formula; space group; functional; result
Br4Sb; Cmmm; ML-r2SCAN+rVV10; Drude plasma frequency 2.35 eV
NbScTi2; P4/mmm; ML-DFT-r2SCAN; Drude plasma frequency 3.18 eV
Ba4Mg2CuTeRh3; P-6m2; ML-r2SCAN+rVV10; Drude plasma frequency 2.32 eV
ordered PtGa0.25Al0.75; R3; ML-DFT-r2SCAN; Drude plasma frequency 2.81 eV
Nb4Ta4Ti3; C2/m; ML-DFT-r2SCAN; Drude plasma frequency 4.15 eV
Gd7Ni4Sb7; R3; ML-r2SCAN, from the Fermi surface; average Drude plasma frequency 1.19 eV
Ag4Al2BaCa; I-4m2; ML-DFT-r2SCAN; Drude plasma frequency 4.31 eV
PdPtTe4; I41/amd; ML-DFT-r2SCAN; Drude plasma frequency 4.15 eV
CoNi9Zr2; P4/mmm; ML-DFT-r2SCAN; Drude plasma frequency 2.59 eV
FeHf2Ru3; P63/mmc; ML-DFT-r2SCAN; Drude plasma frequency 2.97 eV
AsCaMgNi4P3; P-6; ML-DFT-r2SCAN; Drude plasma frequency 3.62 eV
AuHHfNiScZr; Cmmm; ML-DFT-r2SCAN; Drude plasma frequency 3.14 eV
YFe12; I4/mmm; ML-DFT-r2SCAN; Drude plasma frequency 3.87 eV
Hf7N4ScY2; Immm; ML-r2SCAN, from the Fermi surface; average Drude plasma frequency 2.79 eV
Ag2LaSe6Sn3; C2/m; ML-DFT-r2SCAN; Drude plasma frequency 2.28 eV
VCrRh6; P-6m2; ML-DFT-r2SCAN; Drude plasma frequency 4.45 eV